{"formula": "Al2Ti4O11", "sg": "P-1", "xc": "ML-r2SCAN+rVV10", "effective mass (holes) [m0]": 4.5}
{"formula": "C₁₆H₁₄Cl₆N₄O₆S₂Se₂", "sg": "P1̄", "xc": "ML-r2SCAN+rVV10", "effective mass (holes) [m0]": 7.7}
{"formula": "Fr₃TcC₃", "sg": "C2/m", "xc": "ML-r2SCAN+rVV10", "effective mass (holes) [m0]": 1.21}
{"formula": "Al3Sn2F17", "sg": "Cm", "xc": "ML-r2SCAN", "effective mass (holes) [m0]": 15.9}